Estimates for ideal, clean interfaces

compound, functional, remark, W_sep [J/m^2]
Fm-3m Ca(111) on P6222 NbSi2(10-11), estimated r²SCAN+rVV10, -, 2.24
Pm-3m NdZn(100) on I4/mmm TiGa3(001), estimated r²SCAN+rVV10, -, 2.97
tetragonal Bi2O2Te(103) on top of cubic BaSnO3(110), estimated r²SCAN+rVV10, -, 1.14
P3121 IrGe4(0001) on Pnma IrSi(010), estimated r²SCAN+rVV10, -, 2.94
tetragonal Sn(100) on top of cubic Ti2C(100), estimated r²SCAN+rVV10, -, 2.51
Fm-3m Pb(111) on Pm-3m Sc3InN(111), estimated r²SCAN+rVV10, -, 1.88
Pm-3m ZrRh3(110) on Pnma SrTa2O6(100), estimated r²SCAN+rVV10, this method failed a lab check: work of separation, 1.98
chalcopyrite MgGeAs2(001) on top of cubic CsF(100), estimated r²SCAN+rVV10, -, 0.29
Ca(001) in contact with CaZrO3(001), estimated r²SCAN+rVV10, this method failed a lab check: a work of adhesion's change between two substrates, 1.06
bcc Mo(111) on top of 1T-PdTe2(0001), estimated r²SCAN+rVV10, -, 2.68
Nb(110) on N-ended MoN(11−20) (δ-MoN structure), estimated r²SCAN+rVV10, "this method has passed no lab check, and failed one on pairs that react", 3.98
α2-Ti3Al(0001) on top of cubic NdB6(111), estimated r²SCAN+rVV10, -, 3.76
I4/mcm SrS2(112) on R-3m KSmS2(10-14), estimated r²SCAN+rVV10, -, 0.6
Pnma Ru2Si(001) on Fm-3m Au(100), estimated r²SCAN+rVV10, -, 2.82
rhombohedral Ga2O3(0001) on top of trigonal ZrS2(0001), estimated r²SCAN+rVV10, -, 0.4
orthorhombic Pt2Ge3(100) on top of tetragonal Zr2Si(101), estimated r²SCAN+rVV10, -, 3.87
Al3Sc(111) on ZnO(11−20) (wurtzite structure), estimated r²SCAN+rVV10, this method failed a lab check: a work of adhesion's change between two substrates, 1.97
β′-TaRu(110) on top of rock-salt NdTe(100), estimated r²SCAN+rVV10, -, 2.28
L10 MnPt(001) on top of cubic HoTl(110), estimated r²SCAN+rVV10, -, 2.81
I4/mmm CaO2(001) on P3121 Te(10-10), estimated r²SCAN+rVV10, -, 0.27
orthorhombic CaTiO3(010) on top of cubic AlP(110), estimated r²SCAN+rVV10, -, 0.88
C15 YPt2(110) on top of rhombohedral SrCN2(01-12), estimated r²SCAN+rVV10, this method failed a lab check: work of separation, 1.19
Fm-3m TiN(100) on Pm-3m SrTl(110), estimated r²SCAN+rVV10, -, 1.05
orthorhombic SrNbO3(101) on top of kagome CoSn(10-10), estimated r²SCAN+rVV10, -, 2.11